Estimates for ideal, clean interfaces

ML-estimated r²SCAN+rVV10 predicts that SnO2(110) [P4_2/mnm]/Ga2Te5(100) [I4/m] has an ideal work of separation (W_sep) of 0.5 J/m².

ML-estimated r²SCAN+rVV10 predicts that Pnma Ir2Si(100) on Fd-3m Si(100) (remark: this method failed a lab check: work of separation) has an ideal work of separation (W_sep) of 4.3 J/m².

ML-estimated r²SCAN+rVV10 predicts that YSi2(001) [I4_1/amd]/LaCuOSe(102) [P4/nmm] (remark: this method failed a lab check: work of separation) has an ideal work of separation (W_sep) of 1.3 J/m².

ML-estimated r²SCAN+rVV10 predicts that Hf3Te2(001) [I4/mmm]/Co2MnAl(100) [Fm-3m] has an ideal work of separation (W_sep) of 1.3 J/m².